Estimates, from a fitted model

# ML-estimated a-axis lattice constant [nm]; ML-estimated Young's modulus [gigapascals]; ML-estimated formation enthalpy [eV/at.]
HoBPt$_3$ (space group Pm-3m) = 0.406 202 -0.9
Cs$_2$HTbBr$_6$ (space group P4/nbm) = 1.04 17.8 -1.9
CeSnPd$_2$ (space group P6$_3$/mmc) = 0.508 82 -0.9
Zr$_2$Ge (space group I4/mcm) = 0.67 215 -0.8
SrFe$_4$O$_7$ (space group P6$_3$/m) = 0.606 139 -2.0
Ba3La3GaO9 (space group R-3) = 0.76 122 -3.3
RbAsI$_3$ (space group P6$_3$cm) = 1.06 16.1 -0.76
CuRh$_2$Se$_{2.6}$Te$_{1.4}$ (space group P-3m1) = 0.519 66 -0.42
Gd$_{0.89}$Y$_{0.11}$Ni$_3$ (space group R-3m) = 0.510 147 -0.36
CrGa0.95Cu0.05 (space group P4/mmm) = 0.350 169 -0.13
GeAg2HgTe4 (space group I-42m) = 0.64 37.5 -0.11
Ba$_3$LaCoTeMoO$_{12}$ (space group R-3m) = 0.575 109 -2.6
Tb$_4$FeGa$_{9.94}$Ge$_{2.06}$ (space group Im-3m) = 0.86 128 -0.56
Tl4CdBr6 (space group P4/mnc) = 0.91 21.5 -0.9
Mg$_{1.07}$Ga$_{1.94}$O$_{3.7}$S$_{0.3}$ (space group Fd-3m) = 0.85 197 -2.5
Na$_2$CoO$_2$F (space group Fm-3m) = 0.434 108 -1.9
NiMg$_2$Si (space group Fm-3m) = 0.557 138 -0.34
BaLa$_2$MgSe$_5$ (space group I4/mcm) = 0.86 70 -2.1
K$_{0.08}$Cu$_{0.92}$CrHS$_4$ (space group Fd-3m) = 1.20 56 -0.49
CdO$_2$ (cadmium peroxide) (space group I4/mmm) = 0.448 110 -0.8
Ir$_{0.85}$Fe$_{0.15}$O$_2$ (space group P4$_2$/mnm) = 0.538 232 -1.0
Sc$_2$BC$_{1.84}$Bi$_{0.16}$ (space group I4/mmm) = 0.364 192 -0.72
TbPt₉S₂ (space group P6₃/mmc, no. 194) = 0.513 155 -0.46
CaTePbO$_6$ (space group P312) = 0.533 120 -1.7